Surrogate-model predictions

With ML-estimated r²SCAN, we obtain for Lu migration by the vacancy mechanism in NiSi2 (Fm-3m) (fluorite-type, on Si's site, paired with a vacancy of Si) a migration barrier of 2.05 eV. With ML-predicted HSE, we obtain for tin interstitial migration in zinc-blende GaP (net charge +4) a migration barrier of 2.11 eV. With ML-estimated r²SCAN, we obtain for vacancy-mediated hydrogen diffusion on the carbon sublattice in 3C-SiC (singly positive) a migration barrier of 2.87 eV. With ML-predicted r²SCAN, we obtain for tantalum interstitial migration in zinc-blende GaAs (triply positive) a migration barrier of 1.73 eV. With estimated r²SCAN, we obtain for W migration by the interstitial mechanism in Ga2O3 (C2/m) (β-phase, charge +3) a migration barrier of 1.39 eV. Calculations on Cl migration by the vacancy mechanism in ZrO2 (P42/nmc) (tetragonal, on O's site, paired with a vacancy of O, charge +3) with surrogate r²SCAN yield a migration barrier of 1.33 eV. Calculations on chromium interstitial migration in β-Si₃N₄ (triply positive) with ML-r²SCAN yield a migration barrier of 0.53 eV. Calculations on carbon interstitial migration in rhombohedral YOF (doubly positive) with surrogate r²SCAN yield a migration barrier of 1.22 eV. With ML-HSE, we obtain for chromium interstitial migration in tetragonal SnO (doubly positive) a migration barrier of 0.79 eV. Calculations on tellurium interstitial migration in ordered ferroelectric Hf₀.₅Zr₀.₅O₂ (net charge +4) with ML-HSE yield a migration barrier of 2.28 eV. With ML-r²SCAN, we obtain for vacancy-mediated iron diffusion on the silicon sublattice in diamond-cubic Si (singly positive) a migration barrier of 1.37 eV. With ML-HSE, we obtain for K migration by the interstitial mechanism in Ge (Fd-3m) (diamond-cubic, charge +1) a migration barrier of 1.33 eV.